# Approximate values from a learned model for possibly hypothetical materials (not simulated directly)

We ran ML-r2SCAN shifted to the HSE06 gap on Sr2PuO5(OH) [P1] and found that its α at 589 nm (direct transitions only) is 0 per μm. We ran ML-r2SCAN shifted to the HSE06 gap on monoclinic Ba3NpO9Th2 [C2/m, #12] and found that its α at 589 nm (direct transitions only) is 0 per μm. When Rb2TiOSe2 [C2/m] is calculated with ML-r2SCAN+rVV10 shifted to the HSE06 gap, the α at 589 nm (direct transitions only) is 0 per μm. We ran ML-r2SCAN+rVV10 shifted to the HSE06 gap on rhombohedral CuI5Li4 [R3m, #160] and found that its α at 589 nm (direct transitions only) is 0 per μm.